These calculated values have been blurred a little, so none is exact

* zinc selenide (ZnSe), vacancy–N defect pair (V_Se–N_Se): approximate HSE06 binding energy (positive if they attract) (between neutral defects) 1.19 eV